Estimates, from a fitted model

# ML-estimated band gap [eV]
K₂Cr₂PbO₈ = 2.2
GaHo₃Cr₂Fe₂S₁₁ = 0.8
LiTaWO₆ (Fd3̄m, #227) = 3.7
Pb₀.₄Sr₀.₆O = 2.8
HoHSeO₅ = 4.9
Ag₀.₆₅Bi₀.₁₁₂₅Au₀.₃₃₇₅I₂ = 1.2
CuAlCl₃.₉₆I₀.₀₄ = 4.4
Ag₃InO₃ = 1.7
HfGa₂S₅ = 2.3
BaAl₄Se₆.₅O₀.₅ (Pc, #7) = 3.4
Sn₀.₉₄Ge₀.₀₆S₂ = 2.2
Li₂BaSb = 0.9
Na0.98K0.02YbS2 = 2.7
Na0.01Ag0.99AlO2 = 3.3
Re₂Te₃ = 0.30
As2S0.6O2.4 = 3.4
Tl2Sn3Bi0.2Sb1.8S10 = 1.7
SrTe₃ (P4̄2₁m, #113) = 0.76
Cs₂SnP₂ = 1.7
Cs₃Pr₂Al₅H₂₄ = 3.9
GeSnO₃ = 2.8
K₂Ag₃SbSe₅ = 1.6
Sr₂AlCo₃CuS₈ = 1.1
InSb₀.₉₄Bi₀.₀₆ = 0.15
MnZnSi2N4 = 3.8
NaCe(Mo2O5)2 (P42/nbc) = 0.9
Zn(TmTe2)2 (I-4) = 1.0
AuSeCl = 1.8
Rb3CoSn2Br5F4 = 2.6
AsGe₃O₄Cl₃ = 4.1
C3Br0.25Cl4.75 (P21/c) = 3.9
Bi₀.₉La₀.₁F₃ = 4.5